Machine-learning estimates, not calculations

hexagonal lanthanum oxide (space group P-3m1), Mg_La-Cu_La pair
functional: surrogate HSE06
binding energy E_b (Cu_La^{0} + Mg_La^{-1} ⇌ (Cu_La–Mg_La)^{-1}, positive = bound): 0.43 eV

monoclinic hafnium oxide (space group P21/c), interstitial vanadium atom adjacent to a carbon-for-oxygen substitution
functional: surrogate HSE06
binding energy E_b (neutral defects, positive = bound): 3.79 eV

alpha-quartz germanium dioxide, Sb_Ge-S_O pair
functional: estimated HSE06
binding energy E_b (S_O^{0} + Sb_Ge^{0} ⇌ (S_O–Sb_Ge)^{0}, positive = bound): 0.56 eV

4H-silicon carbide (space group P63mc), Si_C-Ag_C pair
functional: ML-predicted HSE06
remark: shallow levels aren't counted
transition level ε(+1/0) measured from the VBM: 1.17 eV